# Properties predicted by machine learning for known or invented materials (not simulated directly)

## Er3AgSi3 (C2/m)
ML-DFT (r2SCAN) results
ε2^inter(2 eV): 15.7

## orthorhombic BaAl2GeSi (No. 28)
ML-DFT (r2SCAN) results
ε2^inter(2 eV): 15.8

## orthorhombic ScPt2Ga (No. 51)
ML-DFT (r2SCAN) results
ε2^inter(2 eV): 19.6

## SrAl2Pt3 (P6/mmm)
ML-DFT (r2SCAN) results
ε2^inter(2 eV): 10.1

## orthorhombic Zr3Pd5 (No. 63)
ML-DFT (r2SCAN) results
ε2^inter(2 eV): 15.2

## Ca3Mg3Ti6Co9Cu4 (P4/mmm)
ML-DFT (r2SCAN) results
ε2^inter(2 eV): 21.4

## Hf4CuZn (P4/mmm)
ML-DFT (r2SCAN) results
ε2^inter(2 eV): 19.9

## orthorhombic Y2HfRu2In3 (No. 38)
ML-DFT (r2SCAN) results
ε2^inter(2 eV): 18.8

## orthorhombic SrP2Ni (No. 63)
ML-DFT (r2SCAN) results
ε2^inter(2 eV): 10.4

## Pd8Sn2Se (P4/mmm)
ML-DFT (r2SCAN) results
ε2^inter(2 eV): 22.3

## Ca7La14TmIr7Se7 (P63/mmc)
ML-DFT (r2SCAN) results
ε2^inter(2 eV): 8.2

## orthorhombic Zr6NbZn5 (No. 71)
ML-DFT (r2SCAN) results
ε2^inter(2 eV): 24.1

## tetragonal Sr2Mg3ZnSi4 (No. 115)
ML-DFT (r2SCAN) results
ε2^inter(2 eV): 11.4

## cubic Ca3Ag8 (No. 229)
ML-DFT (r2SCAN) results
ε2^inter(2 eV): 7.2

## monoclinic Ti6HfLa2 (No. 12)
ML-DFT (r2SCAN) results
ε2^inter(2 eV): 25.2

## orthorhombic Y4Cu3In (No. 25)
ML-DFT (r2SCAN) results
ε2^inter(2 eV): 11.9

## triclinic HfZr6Zn2 (No. 2)
ML-DFT (r2SCAN) results
ε2^inter(2 eV): 22.6

## cubic HoNbTa4 (No. 216)
ML-DFT (r2SCAN) results
ε2^inter(2 eV): 26.1

## hexagonal V2InB (No. 194)
ML-DFT (r2SCAN) results
ε2^inter(2 eV): 21.1

## tetragonal Zr2Sc2Tl7In2Sb2 (No. 139)
ML-r2SCAN+rVV10 results
ε2^inter(2 eV): 25.3

## tetragonal Ca4NbAl7Zn4Pd4 (No. 139)
ML-DFT (r2SCAN) results
ε2^inter(2 eV): 17.5

## tetragonal YBa2 (No. 141)
ML-DFT (r2SCAN) results
ε2^inter(2 eV): 11.5

## monoclinic Ti3NbGa (No. 11)
ML-DFT (r2SCAN) results
ε2^inter(2 eV): 23.3

## La2Ru2Al2C (R-3m)
ML-DFT (r2SCAN) results
ε2^inter(2 eV): 18.3

## hexagonal Hf6PdPt2 (No. 189)
ML-DFT (r2SCAN) results
ε2^inter(2 eV): 21.8

## monoclinic Sc6CO5 (No. 12)
ML-DFT (r2SCAN) results
ε2^inter(2 eV): 1.15

## cubic AgMn4Se8 (No. 216)
ML-DFT (r2SCAN) results
ε2^inter(2 eV): 10.7

## trigonal Sc5Ta2Sn2Pd11Au4 (No. 156)
ML-r2SCAN+rVV10 results
ε2^inter(2 eV): 17.0

## Cu3ZnF7 (R3m)
ML-DFT (r2SCAN) results
ε2^inter(2 eV): 0.353

## ZrVNiGe6B4 (Immm)
ML-DFT (r2SCAN) results
ε2^inter(2 eV): 22.5

## YPtAgGe2 (P-62m)
ML-DFT (r2SCAN) results
ε2^inter(2 eV): 13.0

## hexagonal Ti4AuGeC2 (No. 187)
ML-DFT (r2SCAN) results
ε2^inter(2 eV): 17.0